Surrogate-model predictions

Compound & Symmetry & Case & Method & Result \\
\hline
InGaAs2 & P-4m2 & interstitial hydrogen diffusion, ordered zinc-blende, charge -1 & ML-estimated r2SCAN & diffusion barrier 0.72 eV \\
HfO2 & Pca21 & -6 state of substitutional Be on the Hf sublattice diffusing with a Hf vacancy, polar orthorhombic & ML-r2SCAN & hopping barrier for long-range diffusion 1.91 eV \\
ZrO2 & P21/c & W migration by the interstitial mechanism, monoclinic, charge 0 & estimated r2SCAN & activation energy for migration 2.82 eV \\
GaP & F-43m & migration of interstitial Be, zinc-blende, charge +2 & estimated r2SCAN & migration barrier 0.82 eV \\
SiC & - & +4 state of Sn in interstitial configuration, 4H & estimated r2SCAN & rate-limiting migration barrier 3.55 eV \\